amorphous SiO2/HfO2 interface modified by an oxide layer of 50 at.% Ga and 50 at.% Sn on a cation basis / ML-DFT (r2SCAN) (remark: a learned potential made the glass; this method failed a lab check; the HfO2 is largely crystalline) / threshold voltage shift 0.045 V
amorphous SiO2/HfO2 interface modified by an oxide layer of 50 at.% Sc and 50 at.% Zr on a cation basis / ML-DFT (r2SCAN) (remark: a learned potential made the glass; this method failed a lab check; the HfO2 is largely crystalline) / threshold voltage shift -0.088 V
amorphous SiO2/HfO2 with an oxide layer of 50% Be and 50% Ce / ML-DFT (r2SCAN) (remark: a learned potential made the glass; this method failed a lab check; the HfO2 is largely crystalline) / threshold voltage shift -0.318 V
amorphous SiO2/HfO2 interface modified by an oxide layer of 75 at.% Mo and 25 at.% Hg on a cation basis / ML-DFT (r2SCAN) (remark: a learned potential made the glass; this method failed a lab check; the HfO2 is largely crystalline) / threshold voltage shift -0.533 V
amorphous SiO2/HfO2 interface modified by an oxide layer of 75 at.% Nb and 25 at.% Ga on a cation basis / ML-DFT (r2SCAN) (remark: a learned potential made the glass; this method failed a lab check; the HfO2 is largely crystalline) / threshold voltage shift -0.093 V
amorphous SiO2/HfO2 interface modified by an oxide layer of 75 at.% Al and 25 at.% P on a cation basis / ML-DFT (r2SCAN) (remark: a learned potential made the glass; this method failed a lab check; the HfO2 is largely crystalline) / threshold voltage shift 0.055 V
amorphous SiO2/HfO2 interface modified by an oxide layer of 75 at.% Ce and 25 at.% Li on a cation basis / ML-DFT (r2SCAN) (remark: a learned potential made the glass; this method failed a lab check; the HfO2 is largely crystalline) / threshold voltage shift -0.605 V
amorphous SiO2/HfO2 with an oxide layer of 50% Dy and 50% Ti / ML-DFT (r2SCAN) (remark: a learned potential made the glass; this method failed a lab check; the HfO2 is largely crystalline) / threshold voltage shift -0.193 V
amorphous SiO2/HfO2 with an oxide layer of 75% Ta and 25% Mo / ML-DFT (r2SCAN) (remark: a learned potential made the glass; this method failed a lab check; the HfO2 is largely crystalline) / threshold voltage shift -0.286 V
amorphous SiO2/HfO2 with an oxide layer of 75% Na and 25% W / ML-DFT (r2SCAN) (remark: a learned potential made the glass; this method failed a lab check; the HfO2 is largely crystalline) / threshold voltage shift -1.351 V
amorphous SiO2/HfO2 interface modified by an oxide layer of 75 at.% Dy and 25 at.% Mo on a cation basis / ML-DFT (r2SCAN) (remark: a learned potential made the glass; this method failed a lab check; the HfO2 is largely crystalline) / threshold voltage shift -0.290 V
amorphous SiO2/HfO2 interface modified by an oxide layer of 75 at.% Pb and 25 at.% Tc on a cation basis / ML-DFT (r2SCAN) (remark: a learned potential made the glass; this method failed a lab check; the HfO2 is largely crystalline) / threshold voltage shift -0.723 V
amorphous SiO2/HfO2 interface modified by an oxide layer of 75 at.% Rb and 25 at.% Lu on a cation basis / ML-DFT (r2SCAN) (remark: a learned potential made the glass; this method failed a lab check; the HfO2 is largely crystalline) / threshold voltage shift -1.687 V
amorphous SiO2/HfO2 with a dipole layer of Ge oxide / ML-DFT (r2SCAN) (remark: a learned potential made the glass; this method failed a lab check; the HfO2 is largely crystalline) / threshold voltage shift -0.060 V
amorphous SiO2/HfO2 interface modified by an oxide layer of 75 at.% Gd and 25 at.% Mg on a cation basis / ML-DFT (r2SCAN) (remark: a learned potential made the glass; this method failed a lab check; the HfO2 is largely crystalline) / threshold voltage shift -0.439 V
amorphous SiO2/HfO2 interface modified by an oxide layer of 50 at.% Bi and 50 at.% Ca on a cation basis / ML-DFT (r2SCAN) (remark: a learned potential made the glass; this method failed a lab check; the HfO2 is largely crystalline) / threshold voltage shift -0.878 V
amorphous SiO2/HfO2 interface modified by an oxide layer of 75 at.% Cs and 25 at.% Ta on a cation basis / ML-DFT (r2SCAN) (remark: a learned potential made the glass; this method failed a lab check; the HfO2 is largely crystalline) / threshold voltage shift -1.679 V
amorphous SiO2/HfO2 interface modified by an oxide layer of 75 at.% Na and 25 at.% Y on a cation basis / ML-DFT (r2SCAN) (remark: a learned potential made the glass; this method failed a lab check; the HfO2 is largely crystalline) / threshold voltage shift -1.359 V
amorphous SiO2/HfO2 interface modified by an oxide layer of 50 at.% Na and 50 at.% W on a cation basis / ML-DFT (r2SCAN) (remark: a learned potential made the glass; this method failed a lab check; the HfO2 is largely crystalline) / threshold voltage shift -1.008 V
amorphous SiO2/HfO2 interface modified by an oxide layer of 75 at.% Yb and 25 at.% V on a cation basis / ML-DFT (r2SCAN) (remark: a learned potential made the glass; this method failed a lab check; the HfO2 is largely crystalline) / threshold voltage shift -0.156 V
amorphous SiO2/HfO2 interface modified by an oxide layer of 50 at.% Ag and 50 at.% Mg on a cation basis / ML-DFT (r2SCAN) (remark: a learned potential made the glass; this method failed a lab check; the HfO2 is largely crystalline) / threshold voltage shift -0.789 V
(Al,Lu)O_x-inserted amorphous SiO2/HfO2 at a cation dose of 10.9×10¹⁴ cm⁻² (50% Al, 50% Lu) / ML-DFT (r2SCAN) (remark: a learned potential made the glass; this method failed a lab check; the HfO2 is largely crystalline) / threshold voltage shift -0.091 V
amorphous SiO2/HfO2 with a dipole layer of Ag oxide / ML-DFT (r2SCAN) (remark: a learned potential made the glass; this method failed a lab check; the HfO2 is largely crystalline) / threshold voltage shift -0.945 V
amorphous SiO2/HfO2 interface modified by an oxide layer of 75 at.% Sn and 25 at.% Ac on a cation basis / ML-DFT (r2SCAN) (remark: a learned potential made the glass; this method failed a lab check; the HfO2 is largely crystalline) / threshold voltage shift -0.219 V
(Pm,Sm)O_x-inserted amorphous SiO2/HfO2 at a cation dose of 10.9×10¹⁴ cm⁻² (50% Pm, 50% Sm) / ML-DFT (r2SCAN) (remark: a learned potential made the glass; this method failed a lab check; the HfO2 is largely crystalline) / threshold voltage shift -0.530 V
amorphous SiO2/HfO2 interface modified by an oxide layer of 75 at.% Ho and 25 at.% Lu on a cation basis / ML-DFT (r2SCAN) (remark: a learned potential made the glass; this method failed a lab check; the HfO2 is largely crystalline) / threshold voltage shift -0.314 V
amorphous SiO2/HfO2 stack with a layer of gadolinium oxide at a cation areal density of 10.9×10¹⁴ cm⁻² / ML-DFT (r2SCAN) (remark: a learned potential made the glass; this method failed a lab check; the HfO2 is largely crystalline) / threshold voltage shift -0.446 V
amorphous SiO2/HfO2 interface modified by an oxide layer of 50 at.% Ac and 50 at.% Sr on a cation basis / ML-DFT (r2SCAN) (remark: a learned potential made the glass; this method failed a lab check; the HfO2 is largely crystalline) / threshold voltage shift -0.920 V
amorphous SiO2/HfO2 interface modified by an oxide layer of 75 at.% Ta and 25 at.% Gd on a cation basis / ML-DFT (r2SCAN) (remark: a learned potential made the glass; this method failed a lab check; the HfO2 is largely crystalline) / threshold voltage shift -0.173 V
amorphous SiO2/HfO2 stack with a layer of tellurium oxide at a cation areal density of 10.9×10¹⁴ cm⁻² / ML-DFT (r2SCAN) (remark: a learned potential made the glass; this method failed a lab check; the HfO2 is largely crystalline) / threshold voltage shift -0.913 V
amorphous SiO2/HfO2 with an oxide layer of 75% Gd and 25% La / ML-DFT (r2SCAN) (remark: a learned potential made the glass; this method failed a lab check; the HfO2 is largely crystalline) / threshold voltage shift -0.506 V